compound & symmetry & case & method & remark & result \\
\hline
CaGeSiS4 & P21/m, #11 & - & ML-r2SCAN+rVV10 and r2SCAN & - & band strength A of the most intense IR absorption 605 km/mol \\
YScAs2O8 & I-4m2, #119 & - & ML-r2SCAN & - & cv at 298 K 0.528 J/(g K) \\
K3Ba3Po2O12 & P21/c & - & ML-r2SCAN shifted to the HSE06 gap & - & threshold energy for direct absorption of 10 per micrometer 3.08 eV \\
BaMg3Ir & Pm-3m & - & ML-r2SCAN & - & absorptance averaged over the solar spectrum in the opaque limit 55.6 % \\
Sc3AuPo & Pm-3m & - & ML-r2SCAN & - & volumetric mass density 7.85 g/cc \\
Co2ScGe & Cmcm, #63 & - & ML-r2SCAN & - & minimum unscreened plasma frequency 1.77 eV \\
MgAg4P2 & R-3m & - & ML-r2SCAN & - & negative ratio of transverse to axial strain 0.408 \\
Ba2GeSb2 & C2/m, #12 & - & ML-r2SCAN+rVV10 & - & ΔHf (incl. SOC) -0.92 eV atom⁻¹ \\
cubic FeSi (110) with a cubic SrMg (110) overlayer & - & - & ML-r2SCAN+rVV10 & - & interface dipole potential step ΔV -2.38 eV \\
In3Mn2GeSe2O6 & Pmmn, #59 & - & ML-r2SCAN shifted to the HSE06 gap & - & threshold energy for direct absorption of 10 per micrometer 3.07 eV \\
Cu3U3SiGe2 & Pnma, #62 & - & ML-r2SCAN & - & ΔHf (incl. SOC) -0.38 eV atom⁻¹ \\
Hg2CdMg2Te5 & I-4m2, #119 & N incorporated on the Te sublattice & ML-HSE06 & further charges may be stable & transition level ε(0/1−) measured down from the CBM 1.22 eV \\